crystal; symmetry; system; method; ΔM_tot per vacancy [μ_B]
WNi₃Rh; P2₁/m; neutral Rh vacancy (VRh); ML-r2SCAN; -0.003
Sr4OCl6; P63mc; neutral O vacancy; ML-r2SCAN+rVV10; -0.007
Ba₅Ni₂IrO₁₂; P4/mmm; neutral O vacancy (VO); ML-r2SCAN; 0.445
PbSb₂O₆ (lead metaantimonate); P-31m; neutral O vacancy (VO); ML-r2SCAN; -0.001
LiNiAl₄V₆O₁₆; R-3m; neutral O vacancy (Vac_O); ML-r2SCAN; 0.020
CaIr₂O₆; P-31m; neutral O vacancy (VO); ML-r2SCAN; 0.034
Th₃Be₃GaCu₁₂Au₂; P4/mmm; neutral Ga vacancy (VGa); ML-r2SCAN; 0.004
Cu₂Si; Pnma; neutral Cu vacancy (VCu); ML-r2SCAN; 0.004